According to ML-r2SCAN+rVV10, amorphous Si$_{0.74}$Li$_{0.21}$Ge$_{0.05}$O$_{1.69}$ (remark: a learned potential made the glass) has a material density of 2.38 g/cm³.
At the ML-r2SCAN+rVV10 level, amorphous PbO-SiO<sub>2</sub>-Ta<sub>2</sub>O<sub>5</sub> (molar ratio 68.5:22.8:8.7) (remark: a learned potential made the glass) shows a material density of 7.32 g/cm³.
At the ML-r2SCAN+rVV10 level, amorphous Zr$_{0.7}$Ba$_{0.3}$O$_{1.7}$ (remark: a learned potential made the glass) shows a material density of 5.32 g/cm³.
At the ML-r2SCAN+rVV10 level, amorphous Ta$_{0.68}$Sb$_{0.19}$S$_{0.13}$ (remark: a learned potential made the glass) shows a material density of 13.22 g/cm³.